Approximate values from a learned model.

At the ML-r2SCAN+rVV10 level, WSSe monolayer (Se side down)/Hf (10-10) shows a unrelaxed work of separation of 1.50 J/m².

At the ML-r2SCAN level, MnFe3S4 (manganese iron sulfide) (space group Cm) (remark: without LO-TO splitting) shows a top optical phonon of 339 cm⁻¹.